Crystal  Symmetry  Theory  ρλ [×10⁻¹⁶ Ω m²]
Y$_2$SiSe  I4$_1$/amd  ML-r2SCAN+rVV10  75
Sr$_2$Ca$_3$Mg$_4$Ni$_6$O$_{25}$  R3m  ML-DFT-r2SCAN  38.2
Sc$_8$Ni$_3$Bi$_3$Rh$_2$Au  C2/c  ML-DFT-r2SCAN  31.5
MnSbSe4  P2/m  ML-r2SCAN+rVV10  37.6
Y$_4$C$_2$As  Cmcm  ML-DFT-r2SCAN  112
TiNbNi6  P-6m2  ML-DFT-r2SCAN  18.1
scandium ruthenium boride Sc$_2$Ru$_5$B$_4$  Pbam  ML-DFT-r2SCAN  27.0
strontium lanthanum chloride SrLa$_4$Cl$_5$  Immm  ML-r2SCAN+rVV10  26.9
Ca$_6$Au$_5$Sc intermetallic  Immm  ML-DFT-r2SCAN  18.3
Au$_2$AgMn intermetallic  P4/mmm  ML-DFT-r2SCAN  11.5
Hf2FeIr  C2/m  ML-DFT-r2SCAN  17.7
Mg$_5$NbAl$_6$ intermetallic  Immm  ML-DFT-r2SCAN  17.4
Rh9Se2Cd  P4/mmm  ML-DFT-r2SCAN  10.7
Sc$_6$PtSn intermetallic  P4/mmm  ML-DFT-r2SCAN  25.0
Sr$_9$Ca$_6$GaAg$_2$ intermetallic  P4/mmm  ML-DFT-r2SCAN  30.7
Ba$_2$Mo$_2$Os intermetallic  Cm  ML-r2SCAN+rVV10  31.9